Estimates for ideal, clean interfaces

| crystal | method | remark | ideal work of separation (W_sep) [J m⁻²] |
|---|---|---|---|
| tetragonal strontium molybdate (001)/monoclinic AlGa3N4(010) [wurtzite (11-20)] stack | ML-predicted r2SCAN+rVV10 | - | 1.66 |
| AlB2-type yttrium disilicide (10-11)/hexagonal sodium peroxide (0001) stack | ML-predicted r2SCAN+rVV10 | this method failed a lab check: work of separation | 1.05 |
| Pbcn W2C(101) on I4/mcm CoSn2(100) | ML-predicted r2SCAN+rVV10 | - | 2.9 |
| tetragonal hafnium oxide (100)/cubic zirconia(110) stack | ML-predicted r2SCAN+rVV10 | - | 3.72 |
| β′-NbRu(110)/trigonal discandium carbide (01-11) stack | ML-predicted r2SCAN+rVV10 | - | 3.36 |
| orthorhombic TaNi3(010)/NiAs-type rhodium monotelluride (10-10) stack | ML-predicted r2SCAN+rVV10 | - | 3.01 |
| P4/mmm PdHg(110) on I41/amd Sn(100) | ML-predicted r2SCAN+rVV10 | - | 1.59 |
| cubic ZrRh3(110)/cubic BaNbO3(110) stack | ML-predicted r2SCAN+rVV10 | - | 2.66 |